Na3O2Se (space group #63); ML-r2SCAN+rVV10; formation energy: -1.4 eV per atom
tungsten containing dissolved carbon at 550 kelvin; ML-DFT (r2SCAN); free energy of segregation to grain boundaries: -2.8 eV
BiMnPaO6 (space group #81); ML-DFT (r2SCAN); hole mass: 1.7 m_e
Ca2YH12IrOs (space group Fm-3m); ML-DFT (r2SCAN); hole mass: 7 m_e
ordered Ta0.75Nb0.25S5 (space group #151); ML-hybrid DFT (HSE06); estimated band gap: 1.9 eV
LaCr2H (space group #12); ML-DFT (PBEsol); estimated band gap: 0.0 eV
Sc4C3 (space group #220), Ag_Sc center; ML-hybrid DFT (HSE06) (remark: further charges may be stable); transition level above valence band (+1/0): 0.0 eV
amorphous Sr31W25Al23Nb21 oxide; ML-DFT (r2SCAN) (remark: a learned potential made the glass); static dielectric constant: 11
cubic Co2MnSi (111)/cubic ZnS (110); ML-r2SCAN+rVV10 with HSE06 band edges (remark: this method failed a lab check); electron barrier: 1.3 eV
ordered Sr0.6Ca0.4I2 (space group #164), 300 K; ML-r2SCAN+rVV10; isotopically pure lattice thermal conductivity: 0.6 W/(m K)
CsAsO3 (space group #148), 300 K; ML-r2SCAN+rVV10; isotopically pure lattice thermal conductivity: 4 W/(m K)
MnGa3O6 (space group P21), (001) surface; an ML model of the study of adsorption in HSE06+D4 (starting from r2SCAN's structures); adsorption energy of CO by HSE06+D4: -0.4 eV
ZnAu2SiS4 (space group #2), V_S center; ML-r2SCAN+rVV10 with HSE06 band edges (remark: further charges may be stable); transition level above valence band (0/-1): 2.0 eV
junction between InAs0.375P0.625 and In0.875Al0.125As (substrate: GaSb(001)); ML-HSE06+SOC (remark: this method failed a lab check); hole barrier from the first layer into the second: -0.1 eV
amorphous Si48B38Mg14 oxide; ML-r2SCAN+rVV10 (remark: a learned potential made the glass); density: 2.2 g/cm³
CuIn2AsTe2 (space group I-4m2), (001) surface; ML-r2SCAN+rVV10; ionization energy: 5.1 eV
Hg4GeO6 (space group Cc), (010) surface; ML-DFT (r2SCAN); adsorption energy of H by r2SCAN: -1.0 eV
Ag2ZnSiSSe3 (space group Cm); ML-r2SCAN+rVV10 (remark: without LO-TO splitting); highest zone-center phonon: 472 cm⁻¹
Zn3Al7O13Cl (space group R3c); ML-DFT (r2SCAN); bulk modulus: 179 GPa
Fm-3m LiCl(100) on P21/c La2Si2O7(011); ML-r2SCAN+rVV10 with HSE06 band edges; valence offset (film less substrate): -0.6 eV
Nb (110) coating on B-type pentoxide-structured Nb2O5 (111); ML-r2SCAN+rVV10 (remark: this method failed a lab check); work of separation: 2.7 J/m²
IrSn/AlN (000-1) Schottky contact; ML-r2SCAN with HSE06 band edges (remark: this method failed a lab check); electron barrier: 3.2 eV
Ag4Se (space group #114), (1 1 0) slab; ML-r2SCAN+rVV10; surface energy: 0.8 J/m²
VRuAu (space group P4/nmm); ML-DFT (r2SCAN); plasma frequency: 3.9 eV